Estimates, from a fitted model

compound | ML-estimated bandgap [eV]
NdCoS3 is 0.70
CdSe<sub>0.1</sub>S<sub>1.9</sub> is 2.3
Ba0.999Ca0.001BrI is 5.5
Zr<sub>0.95</sub>Ti<sub>0.05</sub>O<sub>2</sub> is 4.7
CuVO3 is 0.9
CsK3Se2 is 2.6
Pb<sub>0.6499</sub>Ca<sub>0.0201</sub>La<sub>0.22</sub>RuO<sub>3</sub> is 0.30
Li<sub>1.98</sub>Cu<sub>0.02</sub>Ga<sub>2</sub>Te<sub>3</sub>Se is 2.2
In<sub>0.2</sub>Tb<sub>0.8</sub>BiO<sub>3</sub> is 2.9
Sr<sub>2</sub>TeO<sub>5</sub> is 4.0
Ba<sub>3</sub>CaTa<sub>2</sub>S<sub>9</sub> (P-3m1) is 1.7
Si(TaO<sub>4</sub>)<sub>2</sub> is 4.3
Y0.99Eu0.01PO4 is 8.6
Ba<sub>0.95</sub>C<sub>0.05</sub>TaCl<sub>7</sub> is 3.7
Mn(SbS<sub>3</sub>)<sub>2</sub> is 1.2
CrPb<sub>6</sub>BrO<sub>7</sub> is 2.0
ScAl<sub>0.2</sub>Ga<sub>0.8</sub>LiS<sub>3.5</sub> is 2.8
KErSe2O8 is 4.7
Sc<sub>2</sub>SO<sub>6</sub> is 6.0
Ba3InClO4 is 3.8
Pr<sub>4</sub>Se<sub>3</sub>Br<sub>3</sub>N is 2.6
BaGa<sub>2</sub>SnS<sub>6</sub> is 2.9
Ca2TaNbO6 is 0.9
Ga<sub>0.26</sub>In<sub>0.74</sub>As<sub>0.82</sub>Sb<sub>0.18</sub> is 0.41
Pb<sub>2</sub>S<sub>0.75</sub>Se<sub>0.25</sub>O<sub>5</sub> is 4.0
Ag<sub>0.99</sub>Cu<sub>0.01</sub>Zn<sub>2</sub>AlS<sub>4</sub> is 3.2
Sr<sub>0.45</sub>Ba<sub>2.55</sub>InS<sub>4</sub>Cl (I4/mcm) is 3.4
SiTeS is 2.3
Cd<sub>0.1</sub>In<sub>0.9</sub>Te<sub>0.04</sub>As<sub>0.96</sub> is 0.53
AgIn3P2S2 is 1.3
Al<sub>2</sub>SiAg<sub>2</sub>Se<sub>6</sub> (Cc) is 2.7
MoO<sub>0.46</sub>Se<sub>1.54</sub> is 1.5